Compound & Symmetry & Functional & Surface energy [J/m²] \\
\hline
Co$_{6}$FeIr(0001) & P$\bar{6}$m2, #187 & ML-r²SCAN & 2.23 \\